1. TlUO$_{3}$I [P2$_{1}$/m]: ML-r²SCAN + spin-orbit coupling k-linear spin-splitting coefficient of the valence band 0.0000 eV Å
2. C$_{14}$H$_{11}$FP$_{2}$OSe [P$\bar{1}$]: ML-r²SCAN + spin-orbit coupling k-linear spin-splitting coefficient of the valence band 0.0000 eV Å
3. Si$_{6}$H$_{12}$Cl$_{4}$Hg$_{2}$N$_{4}$ [Fddd]: ML-r²SCAN + spin-orbit coupling k-linear spin-splitting coefficient of the valence band 0.0000 eV Å
4. BiPS$_{3}$ [R$\bar{3}$m]: ML-r²SCAN + spin-orbit coupling k-linear spin-splitting coefficient of the valence band 0.0000 eV Å
5. Bi$_{2}$Te$_{2}$FCl [Cm]: ML-r²SCAN + spin-orbit coupling k-linear spin-splitting coefficient of the valence band 0.7166 eV Å
6. Ca$_{12}$Sc$_{7}$Al$_{7}$O$_{33}$ [P4/mmm]: ML-r²SCAN + spin-orbit coupling k-linear spin-splitting coefficient of the valence band 0.0000 eV Å
7. K$_{2}$C$_{2}$O$_{4}$ [Pbam]: ML-r²SCAN + spin-orbit coupling k-linear spin-splitting coefficient of the valence band 0.0000 eV Å
8. TiGe$_{2}$O$_{6}$ [Pbca]: ML-r²SCAN + spin-orbit coupling k-linear spin-splitting coefficient of the valence band 0.0000 eV Å
9. C$_{11}$H$_{9}$Cl$_{2}$N$_{3}$O [P$\bar{1}$]: ML-r²SCAN + spin-orbit coupling k-linear spin-splitting coefficient of the valence band 0.0000 eV Å
10. YScFCl$_{2}$ [P$\bar{3}$]: ML-r²SCAN + spin-orbit coupling k-linear spin-splitting coefficient of the valence band 0.0000 eV Å
11. La$_{2}$Bi$_{4}$O$_{9}$ [P$\bar{3}$c1]: ML-r²SCAN + spin-orbit coupling k-linear spin-splitting coefficient of the valence band 0.0000 eV Å
12. Rb4HCl2F [P2/m]: ML-r²SCAN + spin-orbit coupling k-linear spin-splitting coefficient of the valence band 0.0000 eV Å